Machine-learning estimates, not calculations

surrogate hybrid DFT (HSE06) gives the Al_Cd-Nᵢ associate in cadmium telluride an association energy (energy cost of separating the pair) for Fermi energy at the valence band edge of 0.01 eV.
estimated hybrid DFT (HSE06) predicts that a vacancy of Ga next to a vacancy of Ga in wurtzite GaN (P63mc) has an association energy (energy cost of separating the pair) for V_Ga× + V_Ga• → (V_Ga–V_Ga)• of 1 eV.
ML-estimated hybrid DFT (HSE06) predicts that the Lu_Ga-Feᵢ associate in β-gallium oxide has an association energy (energy cost of separating the pair) for Fermi energy at the conduction band edge of 0.17 eV.
surrogate hybrid DFT (HSE06) predicts that the As_Ti-Cuᵢ associate in anatase (titanium dioxide) has an association energy (energy cost of separating the pair) for As_Ti• + Cuᵢ•• → (As_Ti–Cuᵢ)••• of 0.04 eV.
estimated hybrid DFT (HSE06) predicts that W on In's site next to interstitial Li in bixbyite In2O3 (Ia-3) has an association energy (energy cost of separating the pair) for W_In••• + Liᵢ• + 2 e⁻ → (W_In–Liᵢ)•• of -0.61 eV.
estimated hybrid DFT (HSE06) gives the W_Si-Zn_Si associate in tetragonal zirconium silicate (I4₁/amd) an association energy (energy cost of separating the pair) for neutral defects of 6.26 eV.
ML-estimated hybrid DFT (HSE06) gives Na on Si's site next to P on Si's site in α-quartz SiO2 (P3221) an association energy (energy cost of separating the pair) for Na_Si× + P_Si• → (Na_Si–P_Si)• of 1.36 eV.
estimated hybrid DFT (HSE06) predicts that the O_C-Zn_C associate in 4H-silicon carbide has an association energy (energy cost of separating the pair) for neutral defects of 4.06 eV.
ML-estimated hybrid DFT (HSE06) gives Sb on W's site next to Ta on W's site in 2H-WSe2 (P63/mmc) an association energy (energy cost of separating the pair) for Sb_W′ + Ta_W′ → (Sb_W–Ta_W)′′ of -0.49 eV.
surrogate hybrid DFT (HSE06) gives C on O's site next to Cd on Zr's site in monoclinic ZrO2 (P21/c) an association energy (energy cost of separating the pair) for C_O•••••• + Cd_Zr′′ → (C_O–Cd_Zr)•••• of 3.41 eV.
ML-hybrid DFT (HSE06) predicts that the V_Si-Cᵢ associate in silicon has an association energy (energy cost of separating the pair) for neutral defects of 3.23 eV.
ML-hybrid DFT (HSE06) gives the Ba_Hf-Nᵢ associate in monoclinic hafnium oxide an association energy (energy cost of separating the pair) for Ba_Hf′′ + Nᵢ•• → (Ba_Hf–Nᵢ)× of 1.86 eV.